# Surrogate-model predictions for materials that may not exist

ML-DFT-r2SCAN predicts that a neutral oxygen monovacancy (VO) in Ru2PoO4 (space group Imma) (O-rich growth conditions) has an energy of formation of 3.03 eV.
ML-r²SCAN+U+rVV10 gives the (010) surface of CdCu6O8 (space group C2/m) a surface energy per unit area of 1.12 J m⁻².